Calculated results with some random noise added

polar orthorhombic HfO2, La_Hf substitution next to yttrium on the hafnium site | approximate HSE06 (remark: the host may rearrange around La_Hf–Y_Hf(+2); the host may rearrange around La_Hf(+1); the host may rearrange around Y_Hf(+1)) | fixed-charge binding energy for La_Hf(+1) + Y_Hf(+1) → La_Hf–Y_Hf(+2): 0.67 eV
zinc-blende GaAs, B on the Ga sublattice immediately neighbouring In on the Ga sublattice | approximate HSE06 | Fermi-level-dependent binding energy at the conduction band's bottom: -0.28 eV
4H-SiC, complex of an As_Si substitution and a vacant Si site | approximate HSE06 (remark: As_Si–v_Si can rearrange into a lower defect; v_Si can rearrange into a lower defect) | binding energy of the complex formed via As_Si(+1) + v_Si(-3) → As_Si–v_Si(-2): 1.32 eV
β-Ga2O3, Ge_Ga-V_O pair | approximate HSE06 | neutral complex dissociation energy: 0.33 eV
m-ZrO2, O vacancy beside La in place of one Zr atom | approximate HSE06 | pair binding energy at total charge 0: 0.48 eV
zircon-type HfSiO4, Si_Hf-Y_Hf pair | approximate HSE06 | energy lowering upon pairing, Si_Hf(+1) + Y_Hf(-1) → Si_Hf–Y_Hf(0): 0.57 eV
α-quartz SiO2 (space group P3221), C at a site normally held by O as a nearest neighbour of substitutional P on the Si site | approximate HSE06 (remark: the host may rearrange around C_O–P_Si(+3); C_O–P_Si(+3) may not be converged) | pair binding energy (C_O(+2) + P_Si(+1) → C_O–P_Si(+3)): -1.4 eV
bixbyite Sc2O3, nitrogen replacing an oxygen atom beside an Al_Sc substitution | approximate HSE06 | binding energy (positive if they attract) (Fermi level at the conduction band's bottom): -0.17 eV
α-Al2O3, O vacancy paired with the O vacancy | approximate HSE06 | binding energy, neutral complex from neutral partners: 0.5 eV
HfZrO4 (space group Pc), complex of a N_O substitution and substitutional N on the O sublattice, an ordered alloy | approximate HSE06 | binding energy (positive if they attract) (between neutral defects): 1.37 eV
zinc-blende CdTe (space group F-43m), Ag_Cd substitution paired with a H atom at an interstitial site | approximate HSE06 | binding energy for E_F pinned at the valence band's top: 0.71 eV
bixbyite In2O3, nitrogen atom occupying an oxygen site next to tin on the indium site | approximate HSE06 (remark: N_O–Sn_In(+5) has rearranged away from the named sites; the host may rearrange around N_O–Sn_In(+5); N_O–Sn_In(+5) may not be converged) | energy lowering upon pairing, N_O(+4) + Sn_In(+1) → N_O–Sn_In(+5): -1.54 eV
zinc-blende ZnSe, N_Se-V_Se pair | approximate HSE06 | Fermi-level-dependent binding energy at the valence band's top: 0.88 eV
zinc-blende GaP (space group F-43m), complex of a silicon atom occupying a gallium site and a vacant phosphorus site | approximate HSE06 (remark: Si_Ga–v_P can rearrange into a lower defect; v_P can rearrange into a lower defect) | binding energy (positive if they attract) (between neutral defects): 2.08 eV
silicon, nearest-neighbor pair of a C_i interstitial and Bi in place of one Si atom | approximate HSE06 (remark: the host may rearrange around Bi_Si–C_i(0)) | binding energy (positive if they attract) (between neutral defects): 0.61 eV
cassiterite (SnO2), Nb_Sn-Sb_Sn pair | approximate HSE06 | charge-conserving binding energy for Nb_Sn(+1) + Sb_Sn(+1) + e⁻ → Nb_Sn–Sb_Sn(+1): -0.26 eV
bulk hexagonal BN, nearest-neighbour configuration of the O_N substitutional defect and the N_B substitutional defect | approximate HSE06 (remark: the host may rearrange around N_B(-1)) | defect-pair binding energy for N_B(-1) + O_N(0) → N_B–O_N(-1): 4.23 eV
zinc-blende InP (space group F-43m), substitutional Be on the In sublattice next to P on the In site | approximate HSE06 | complex binding energy for total charge 0: 0.47 eV
2H-MoS2 (space group P63/mmc), substitutional Cl on the S sublattice next to Cl replacing a S atom | approximate HSE06 (remark: Cl_S–Cl_S(+2) has its parts in two layers) | stabilization energy of the pair in Cl_S(+1) + Cl_S(+1) → Cl_S–Cl_S(+2): -0.01 eV
wurtzite AlN, Be replacing an Al atom next to Sc in place of one Al atom | approximate HSE06 | complex binding energy for total charge -1: -0.17 eV
CaF2 (space group Fm-3m), interstitial F atom and O at a site normally held by F on neighbouring sites | approximate HSE06 | charge-neutral pair binding energy: 1.92 eV
wurtzite GaN (space group P63mc), B_Ga substitution next to a C_N substitution | approximate HSE06 (remark: B_Ga–C_N(+4) has rearranged away from the named sites; the host may rearrange around C_N(+3)) | binding energy (positive if they attract) (Fermi level at the valence band's top): 2.46 eV
2H-WS2 (space group P63/mmc), complex of Re replacing a W atom and a missing S atom | approximate HSE06 (remark: the donor level of Re_W is probably too deep) | binding energy of the +1 complex: 0.03 eV
β-Si3N4, C_N-C_Si pair | approximate HSE06 | charge-conserving binding energy for C_N(-1) + C_Si(-2) → C_N–C_Si(-3): 0.15 eV